Approximate values: calculated results with some random noise added.

For a system consisting of migration of the Al_Cu–V_Cu pair in fcc copper (Fm-3m), the approximate r2SCAN meta-GGA diffusion activation energy is 1.77 eV.
With exchange and correlation described by approximate r2SCAN meta-GGA, the diffusion activation energy for migration of the Ti_W–V_W pair in bcc tungsten (Im-3m) is about 5.57 eV.
We consider migration of the Si_Mo–V_Mo pair in bcc molybdenum (Im-3m), for which the approximate r2SCAN meta-GGA diffusion activation energy is 4.74 eV.
The approximate r2SCAN meta-GGA diffusion activation energy for migration of the Si_Ta–V_Ta pair in bcc tantalum (Im-3m) is 3.6 eV.
For a system consisting of migration of the Re_Au–V_Au pair in fcc gold (Fm-3m), the approximate r2SCAN meta-GGA diffusion activation energy is 2.02 eV.
In the approximate r2SCAN meta-GGA description of migration of the Re_Pt–V_Pt pair in fcc platinum (Fm-3m), the diffusion activation energy is 3.03 eV.
We report the approximate r2SCAN meta-GGA diffusion activation energy for migration of the Ta_Nb–V_Nb pair in bcc niobium (Im-3m) as about 3.46 eV.
Approximate r2SCAN meta-GGA puts the diffusion activation energy for migration of the Re_Mo–V_Mo pair in bcc molybdenum (Im-3m) at 4.8 eV.
What does approximate r2SCAN meta-GGA give for the diffusion activation energy of migration of the Mn_Ag–V_Ag pair in fcc silver (Fm-3m)? 1.9 eV.
When migration of the Ti_Ru–V_Ru pair in hcp ruthenium (P6_3/mmc) is treated with approximate r2SCAN meta-GGA, the diffusion activation energy is 5.32 eV.
We report the approximate r2SCAN meta-GGA diffusion activation energy for migration of the Mn_Rh–V_Rh pair in fcc rhodium (Fm-3m) as 3.04 eV.
As for Pt migration by the vacancy mechanism in Al (Fm-3m, fcc, on Al's site, paired with a vacancy of Al), the diffusion activation energy with approximate r2SCAN meta-GGA comes out at about 1.81 eV.
[approximate r2SCAN meta-GGA] The diffusion activation energy for migration of the Pt_W–V_W pair in bcc tungsten (Im-3m) is about 5.0 eV.
This section concerns Zn migration by the vacancy mechanism in Au (Fm-3m, fcc, on Au's site, paired with a vacancy of Au), whose diffusion activation energy in approximate r2SCAN meta-GGA is about 1.14 eV.
With approximate r2SCAN meta-GGA, the diffusion activation energy for migration of the Pt_Al–V_Al pair in fcc aluminum (Fm-3m) is 1.81 eV.
Approximate r2SCAN meta-GGA puts the diffusion activation energy for vacancy-mediated vanadium diffusion on the Co sublattice in hcp cobalt (P6_3/mmc) at about 3.0 eV.
